Neural-network predictions:

According to ML-HSE06 hybrid DFT, CdNd₄OS₆ [P6₃mc, No. 186] has an electronic permittivity of 6.13. At the ML-r2SCAN meta-GGA level, a neutral O monovacancy in Fe₃Ni₃O₈ [Imma, No. 74] (O-rich limit) shows a defect formation energy of 3.21 eV. According to ML-r2SCAN meta-GGA, a (001) slab of As₃CsO₈ [C2/c, No. 15] has a surface energy of 0.37 J/m². At the ML-r2SCAN+rVV10 with HSE06 band edges level, P3₁21 BiPO₄(101̄0) contacted by Pm3̄m YPt₃(110) (remark: this method failed a lab check) shows an electron barrier of 1.95 eV.